# Output of a DFT surrogate for known or invented materials

We ran ML-HSE06 hybrid DFT on RbHfPaTe<sub>5</sub>Pd<sub>2</sub> [C2/c] and found that its estimated VBM–CBM gap is 0.91 eV. We ran ML-HSE06 hybrid DFT on FePdPt4 [P4/mmm] and found that its estimated VBM–CBM gap is 0.00 eV. We ran ML-HSE06 hybrid DFT on Ir2GaAl3 [C2] and found that its estimated VBM–CBM gap is 0.14 eV. We ran an ML model of an optimally tuned hybrid with spin-orbit coupling on cubic double perovskite Sr<sub>2</sub>ZnMoO<sub>6</sub> and found that its estimated VBM–CBM gap is 3.87 eV. When ordered LiI<sub>0.2</sub>Cl<sub>0.8</sub> [R-3m] is calculated with ML-HSE06 hybrid DFT, the estimated VBM–CBM gap is 4.66 eV. When Ag<sub>3</sub>MgF<sub>8</sub> [Pm-3m] is calculated with ML-HSE06 hybrid DFT, the estimated VBM–CBM gap is 0.00 eV. We ran ML-DD-r²SCANH with spin-orbit coupling on CdGeAs<sub>2</sub> [I-42d] and found that its estimated VBM–CBM gap is 0.43 eV. We ran ML-HSE06 hybrid DFT on MnGa<sub>3</sub>O<sub>6</sub> [C2/m] and found that its estimated VBM–CBM gap is 2.93 eV. We ran an ML model of an optimally tuned hybrid with spin-orbit coupling on AgCd<sub>2</sub>YS<sub>4</sub> [Fdd2] and found that its estimated VBM–CBM gap is 2.67 eV. When BaCaAg<sub>2</sub>Bi<sub>2</sub> [P-3m1] is calculated with ML-HSE06 hybrid DFT, the estimated VBM–CBM gap is 0.00 eV. We ran ML-HSE06 hybrid DFT on Ac2Ba2Mg15 [P4/nmm] and found that its estimated VBM–CBM gap is 0.00 eV. When La<sub>2</sub>Ga<sub>12</sub>NiRh<sub>2</sub> [Pm] is calculated with ML-HSE06 hybrid DFT, the estimated VBM–CBM gap is 0.00 eV. When HSr<sub>2</sub>PuO<sub>6</sub> [P2<sub>1</sub>/c] is calculated with ML-HSE06 hybrid DFT, the estimated VBM–CBM gap is 3.26 eV. When LiTlSnSe<sub>2</sub> [P-1] is calculated with ML-G0W0 with spin-orbit coupling, the estimated VBM–CBM gap is 1.22 eV. When BaLaAuTeS<sub>2</sub> [Cmcm] is calculated with ML-HSE06 hybrid DFT, the estimated VBM–CBM gap is 1.85 eV. We ran ML-DD-RSH-CAM with spin-orbit coupling on Mo<sub>4</sub>O<sub>7</sub> [P4<sub>2</sub>/m] and found that its estimated VBM–CBM gap is 1.00 eV.